Surrogate-model predictions

1. P42/ncm AuI(001) on I4/mmm BaO2(001): ML-r²SCAN+rVV10 W_sep 0.29 J/m2
2. hexagonal Nb4AlC3 (0001) on top of cubic ZnSe (111)B: ML-r²SCAN+rVV10 (remark: this method failed a lab check: work of separation) W_sep 2.76 J/m2
3. tetragonal NbPd3 (112) on top of tetragonal TaO2 (100): ML-r²SCAN+rVV10 W_sep 2.14 J/m2
4. orthorhombic Bi2O2S (110) on top of hexagonal ZnS (10-10): ML-r²SCAN+rVV10 W_sep 0.66 J/m2
5. TiAl (101)/Si-terminated A15-type V3Si (111): ML-r²SCAN+rVV10 (remark: this method has passed no lab check, and failed one on pairs that react) W_sep 3.5 J/m2
6. Al (111)/Nb-terminated 211 MAX-type Nb2AlC (0001): ML-r²SCAN+rVV10 (remark: this method has passed no lab check, and failed one on pairs that react) W_sep 3.96 J/m2
7. rhombohedral InSe (0001) on top of trigonal CaMg2Sb2 (0001): ML-r²SCAN+rVV10 W_sep 0.31 J/m2
8. tetragonal FeNi (101) on top of body-centered tetragonal In (101): ML-r²SCAN+rVV10 W_sep 2.4 J/m2